# Output of a DFT surrogate for known or invented materials (not calculations)

[ML-r2SCAN+rVV10] InSbS4 (space group C2), temperature: 300 K: isotopically pure κph = 3.6 W m⁻¹ K⁻¹
[ML-r²SCAN] Cu3Sc4O9 (space group R3): mean κ_lat at room temperature with no phonon–isotope scattering (r2SCAN phonon BTE) = 4.3 W m⁻¹ K⁻¹
[ML-r2SCAN+U] Cu2SnO3 (space group Pmmn), at 300 K: isotopically pure κph = 7.3 W m⁻¹ K⁻¹
[ML-r²SCAN] Na3Be2ZnP3 (space group Cmcm), temperature: 300: mean κ_lat at room temperature with no phonon–isotope scattering (r2SCAN phonon BTE) = 3.22 W m⁻¹ K⁻¹